Machine-learning estimates, not calculations

Q: What does surrogate r2SCAN+rVV10 give for ZnSe₂(100) with an AuSn₄(010) overlayer (remark: this method failed a lab check: work of separation)?
A: The ideal work of separation is 0.6 J m-2.

Task: estimate the surrogate r2SCAN+rVV10 result for hexagonal ZnS(0001)B with a CaF₂(111) overlayer.
Answer: ideal work of separation 0.4 J m-2

Q: What does surrogate r2SCAN+rVV10 give for Cu3Au(111) on WSi2(001) (molybdenum disilicide structure) (remark: this method has passed no lab check, and failed one on pairs that react)?
A: The ideal work of separation is 3 J m-2.

Q: What does surrogate r2SCAN+rVV10 give for LaH₂(111) with a LaGa₂(101̄1) overlayer?
A: The ideal work of separation is 1.4 J m-2.

Task: estimate the surrogate r2SCAN+rVV10 result for AgBr(100) with a TaRu(101) overlayer (remark: this method failed a lab check: work of separation).
Answer: ideal work of separation 1.7 J m-2

Q: What does surrogate r2SCAN+rVV10 give for Fm-3m ScB12(110) on I-43m Pd16S7(110)?
A: The ideal work of separation is 3.4 J m-2.

Task: estimate the surrogate r2SCAN+rVV10 result for P42/mnm SnO2(110) on Amm2 KNbO3(010).
Answer: ideal work of separation 1.5 J m-2

Task: estimate the surrogate r2SCAN+rVV10 result for Pm-3m ZrIr3(100) on P63mc BeO(10-10) (remark: this method failed a lab check: work of separation).
Answer: ideal work of separation 1.5 J m-2

Task: estimate the surrogate r2SCAN+rVV10 result for YScO₃(110) with a RuAl(111) overlayer (remark: this method failed a lab check: work of separation).
Answer: ideal work of separation 1.8 J m-2

Task: estimate the surrogate r2SCAN+rVV10 result for LaCrO₃(100) with a CdP₂(100) overlayer.
Answer: ideal work of separation 1.1 J m-2

Task: estimate the surrogate r2SCAN+rVV10 result for LaS(100) with a Cr₂AlC(0001) overlayer.
Answer: ideal work of separation 2.1 J m-2

Task: estimate the surrogate r2SCAN+rVV10 result for Fe(111) with a Pd₄S(001) overlayer.
Answer: ideal work of separation 3.9 J m-2

Task: estimate the surrogate r2SCAN+rVV10 result for Ba₂ZnAs₂(010) with a CdO(100) overlayer.
Answer: ideal work of separation 0.8 J m-2

Q: What does surrogate r2SCAN+rVV10 give for MgCN₂(011̄2) with a NiAs(101̄1) overlayer (remark: this method failed a lab check: work of separation)?
A: The ideal work of separation is 0.7 J m-2.

Q: What does surrogate r2SCAN+rVV10 give for Pm-3m FeRh(100) on P-3m1 CaCd2Sb2(10-11) (remark: this method failed a lab check: work of separation)?
A: The ideal work of separation is 1.8 J m-2.

Task: estimate the surrogate r2SCAN+rVV10 result for YMg(100) with a PdCu₃(111) overlayer.
Answer: ideal work of separation 3 J m-2

Task: estimate the surrogate r2SCAN+rVV10 result for the Ca-terminated CaTiO₃(010)/Zr(0001) interface (remark: this method failed a lab check: a work of adhesion's change between two substrates).
Answer: ideal work of separation 1.7 J m-2

Task: estimate the surrogate r2SCAN+rVV10 result for Al(001) on Li3PO4(110) (lithiophosphate structure) (remark: this method failed a lab check: a work of adhesion's change between two substrates).
Answer: ideal work of separation 0.4 J m-2

Task: estimate the surrogate r2SCAN+rVV10 result for CaO(100) with a PtS(101) overlayer.
Answer: ideal work of separation 0.7 J m-2

Task: estimate the surrogate r2SCAN+rVV10 result for Ag(111) with a SrSn(001) overlayer.
Answer: ideal work of separation 1.3 J m-2

Task: estimate the surrogate r2SCAN+rVV10 result for GeSe(001) with a TiAl₃(001) overlayer (remark: this method failed a lab check: work of separation).
Answer: ideal work of separation 1.6 J m-2

Q: What does surrogate r2SCAN+rVV10 give for NdS₂(010) with a Zr₅Al₃C(101̄0) overlayer (remark: this method failed a lab check: work of separation)?
A: The ideal work of separation is 2.1 J m-2.

Q: What does surrogate r2SCAN+rVV10 give for MgTiO₃(0001) with a NbSe₂(0001) overlayer (remark: this method failed a lab check: work of separation)?
A: The ideal work of separation is 0.5 J m-2.

Q: What does surrogate r2SCAN+rVV10 give for BaSe₃(101) with a Sb₂Te₃(0001) overlayer?
A: The ideal work of separation is 0.3 J m-2.